These calculated values have been blurred a little, so none is exact

We ran approximate HSE06 on Al on Hf's site next to Zr on Hf's site in monoclinic HfO2 in P21/c and found that its binding energy of the complex for neutral pair from neutral constituents (positive if bound) is 0.34 eV.
We ran approximate HSE06 on $\mathrm{Ca_{Zr}}$–$\mathrm{Mg_{Zr}}$ in baddeleyite (zirconia) (remark: the host may rearrange around Ca_Zr–Mg_Zr(0); the host may rearrange around Ca_Zr(0)) and found that its binding energy of the complex for neutral pair from neutral constituents (positive if bound) is 0.79 eV.